CrF3 in R-3c / ML-r²SCAN, quasi-harmonic to first order / mean linear thermal expansion at 300 K by r2SCAN: 18.3 10⁻⁶/K
Ca4Mg2ZnAu in P-421c / ML-r²SCAN, quasi-harmonic to first order / mean linear thermal expansion at 300 K by r2SCAN: 19.7 10⁻⁶/K
Ca$_{3}$SiO$_{5}$ in R3m / ML-r2SCAN meta-GGA / mean linear thermal expansion at 300 K: 9.2 ppm/K
Ti3CoB3Pt2 in Amm2 / ML-r²SCAN, quasi-harmonic to first order / mean linear thermal expansion at 300 K by r2SCAN: 7.6 10⁻⁶/K
V4Ga7Mo7Pd5 in P1 / ML-r2SCAN meta-GGA / mean linear thermal expansion at 300 K: 9.0 ppm/K
RuNi$_{3}$Sb$_{3}$ in P2$_{1}$/m / ML-r2SCAN meta-GGA / mean linear thermal expansion at 300 K: 12.0 ppm/K
Sr$_{3}$N$_{2}$O$_{8}$ in Cmc2$_{1}$ / ML-r2SCAN meta-GGA / mean linear thermal expansion at 300 K: 19.7 ppm/K
FeAuO$_{2}$ in R$\bar{3}$m / ML-r²SCAN, quasi-harmonic to first order / mean linear thermal expansion at 300 K by r2SCAN: 7.2 10⁻⁶/K
WV$_{2}$Mo$_{3}$C in Fd$\bar{3}$m / ML-r²SCAN, quasi-harmonic to first order / mean linear thermal expansion at 300 K by r2SCAN: 5.5 10⁻⁶/K
CuGd$_{2}$ in I4/mmm / ML-r2SCAN meta-GGA / mean linear thermal expansion at 300 K: 12.6 ppm/K
LaBiOSe2 in P4/nmm / ML-r²SCAN+U / mean linear thermal expansion at 300 K: 15.0 ppm/K
Mn$_{2}$ScZr$_{3}$La$_{2}$N$_{8}$ in P4/m / ML-r²SCAN, quasi-harmonic to first order / mean linear thermal expansion at 300 K by r2SCAN: 8.3 10⁻⁶/K
Mg$_{2}$V$_{5}$Zn$_{2}$SiW$_{4}$ in P$\bar{1}$ / ML-r²SCAN, quasi-harmonic to first order / mean linear thermal expansion at 300 K by r2SCAN: 8.5 10⁻⁶/K
SbC in Fm$\bar{3}$m / ML-r2SCAN meta-GGA / mean linear thermal expansion at 300 K: 10.9 ppm/K
V$_{2}$TaC$_{3}$ in P$\bar{3}$m1 / ML-r²SCAN, quasi-harmonic to first order / mean linear thermal expansion at 300 K by r2SCAN: 7.0 10⁻⁶/K
ScCo$_{2}$Sr$_{2}$N$_{3}$ in Pmc2$_{1}$ / ML-r2SCAN meta-GGA / mean linear thermal expansion at 300 K: 8.4 ppm/K
Ca2SrTeO6 in P21/c / ML-r²SCAN, quasi-harmonic to first order / mean linear thermal expansion at 300 K by r2SCAN: 9.6 10⁻⁶/K
Ca2Mg(CO3)3 in P31c / ML-r²SCAN, quasi-harmonic to first order / mean linear thermal expansion at 300 K by r2SCAN: 10.7 10⁻⁶/K
melilite-type Be$_{2}$Y$_{2}$SiO$_{7}$ / ML-r²SCAN, quasi-harmonic to first order / mean linear thermal expansion at 300 K by r2SCAN: 6.7 10⁻⁶/K
Si$_{3}$C in P$\bar{4}$m2 / ML-r2SCAN meta-GGA / mean linear thermal expansion at 300 K: 4.0 ppm/K
Zn$_{2}$TaP$_{3}$ in Cmc2$_{1}$ / ML-r²SCAN+rVV10, quasi-harmonic to first order / mean linear thermal expansion at 300 K by r2SCAN: 5.2 10⁻⁶/K
Ni$_{2}$Fe$_{3}$ in I4/mmm / ML-r²SCAN, quasi-harmonic to first order / mean linear thermal expansion at 300 K by r2SCAN: 12.2 10⁻⁶/K
CuSi2Tl in P63/mmc / ML-r²SCAN, quasi-harmonic to first order / mean linear thermal expansion at 300 K by r2SCAN: 14.9 10⁻⁶/K
Mg$_{2}$NiBa$_{2}$As$_{2}$O$_{2}$ in I4/mmm / ML-r2SCAN meta-GGA / mean linear thermal expansion at 300 K: 14.8 ppm/K